These calculated values have been blurred a little, so none is exact.

The table lists the approximate hybrid DFT (HSE06) transition level above valence band (+2/+1) for the N self-interstitial adjacent to a Sc substitutional on Ga in wurtzite GaN as about 0.5 eV.
The table lists the approximate hybrid DFT (HSE06) binding energy (positive if they attract) (between neutral defects) for a F substitutional on O adjacent to a B substitutional on Si in Si$_{2}$N$_{2}$O (Cmc2$_{1}$, orthorhombic) (remark: the host may rearrange around F_O(0)) as about 5.78 eV.
The transition level below conduction band (+1/0) that approximate PBE0 assigns to Al on Mg's site next to a vacancy of O in MgO (Fm-3m) (remark: at or just beyond a band edge in HSE06) is 0.3 eV.
For an Y substitutional on Hf adjacent to a La substitutional on Hf in HfSiO$_{4}$ (I4$_{1}$/amd, tetragonal) (remark: a lower state of La_Hf–Y_Hf(+1) may be missing), the approximate PBE0 transition level above valence band (+1/0) is 0.67 eV.
The short answer is that the approximate DFT (r2SCAN) upper bound on the migration barrier (in all three dimensions) for In diffusing interstitially in ordered ferroelectric HfZrO$_{4}$ (Pc, monoclinic, +3 charge state) (remark: r2SCAN's barrier changed by +0.40 eV from the smaller supercell to the larger, so it may not be converged in the cell's size) is about 3.2 eV.
The approximate PBE0 value of the transition level above valence band (+2/+1) for Li on Zn's site next to interstitial F in InGaZnO4 (P2/m, an ordered alloy) (remark: Li_Zn–F_i(+2) can rearrange into a lower defect; Li_Zn–F_i can rearrange into a lower defect) is about 0.28 eV.
When a H interstitial adjacent to a missing Hf atom in HfZrO$_{4}$ (Pc, monoclinic, atomically ordered alloy) is treated with approximate DFT (r2SCAN), the metastable transition level above valence band (-2/-3) is about 0.49 eV.
Checked the approximate DFT (r2SCAN) upper bound on the migration barrier (in all three dimensions) for Ge diffusing interstitially in monoclinic ZrO$_{2}$ (P2$_{1}$/c, monoclinic, neutral) and got about 3.13 eV.
Property: segregation energy per defect; system: the 4-fold supercell of a Σ3(111) cobalt boundary whose tight-site atom is replaced by C; approximate r2SCAN (VASP, cutoff ev: 450, mesh ang: 32) value: about 0.63 eV.
Next is C incorporated on the N sublattice at the AlN-on-GaN(0001) interface (2.85×10¹⁴ cm⁻²), where approximate hybrid DFT (HSE06) puts the energy relative to the main interface site (in place of N, in the interior of GaN) at 0.0 eV.
